Estimates, from a fitted model

Columns: ML-estimated isotropic shear modulus [gigapascals]; ML-estimated atomic volume [Å^3]
Ni$_2$Ba, 19.2 20.0
Na3FeCl6, 9.4 23.6
Rh$_3$Co, 124 13.24
Ca$_3$Bi$_{0.47}$Pb$_{0.53}$N, 43.2 23.5
Mg3Sn2, 23.8 25.2
TiFeSb$_{0.94}$Nd$_{0.06}$PbO$_6$, 66 12.04
Ba$_{0.92}$Ni$_4$Sb$_{9.73}$Sn$_{2.27}$, 41.6 23.6
Fe$_2$Al$_4$Lu$_3$, 54 18.11
TiGeO$_4$ (No. 141), 77 10.78
LiGa(SnSe3)2, 14.5 26.8
Nb$_{0.832}$B$_{1.84}$O$_{0.16}$, 206 8.87
NbCr2SbO8, 109 10.77
I$_{0.06}$Cl$_{0.94}$F$_3$, 6.0 15.80
AsBr3F6, 5.7 20.2
BeNaP, 36.5 17.20
NdB$_2$, 112 13.11